Machine-learning estimates, not calculations

1. film of orthorhombic V₃B₄(001) on cubic TmMg(100): ML-predicted r²SCAN+rVV10 work of separation 3.21 J/m²
2. film of trigonal Ti₂O(01-11) on hexagonal NiSb(10-11): ML-predicted r²SCAN+rVV10 work of separation 2.88 J/m²
3. P63/mmc Zr(0001) on Cmc21 SrBi2Ta2O9(110): ML-predicted r²SCAN+rVV10 (remark: this method failed a lab check: work of separation) work of separation 3.36 J/m²
4. P63/mmc Ti2InN(10-10) on R-3m PtCoO2(01-12): ML-predicted r²SCAN+rVV10 work of separation 2.25 J/m²
5. film of trigonal HfTe₂(0001) on cubic RuGe(100): ML-predicted r²SCAN+rVV10 (remark: this method failed a lab check: work of separation) work of separation 0.9 J/m²
6. P63mc InN(10-10) on I41/amd ZrSiO4(100): ML-predicted r²SCAN+rVV10 work of separation 0.93 J/m²
7. film of tetragonal HfH₂(112) on fcc Rh(110): ML-predicted r²SCAN+rVV10 work of separation 4.15 J/m²
8. P-3m1 ZrTe2(0001) on I222 Ag2BaSnS4(010): ML-predicted r²SCAN+rVV10 (remark: this method failed a lab check: work of separation) work of separation 0.25 J/m²
9. film of hexagonal Ni₃N(10-11) on trigonal CaMg₂N₂(0001): ML-predicted r²SCAN+rVV10 (remark: this method failed a lab check: work of separation) work of separation 2.35 J/m²
10. film of hexagonal AuSn(0001) on rhombohedral BiI₃(0001): ML-predicted r²SCAN+rVV10 (remark: this method failed a lab check: work of separation) work of separation 0.37 J/m²
11. film of cubic BaF₂(110) on cubic Rb₃AuO(110): ML-predicted r²SCAN+rVV10 work of separation 0.62 J/m²
12. film of orthorhombic CaCl₂(110) on rhombohedral RbYS₂(10-14): ML-predicted r²SCAN+rVV10 work of separation 0.58 J/m²
13. P63/m Nb3S4(10-10) on Fm-3m Pt(111): ML-predicted r²SCAN+rVV10 work of separation 2.42 J/m²
14. film of marcasite-type CuSe₂(010) on tetragonal Cu₂ZnGeS₄(001): ML-predicted r²SCAN+rVV10 (remark: this method failed a lab check: work of separation) work of separation 0.47 J/m²
15. film of hexagonal Ti₅Si₃(10-10) on CrB-type NiB(010): ML-predicted r²SCAN+rVV10 work of separation 4.04 J/m²
16. film of tetragonal MnAl(001) on hexagonal PtSb(10-10): ML-predicted r²SCAN+rVV10 work of separation 2.35 J/m²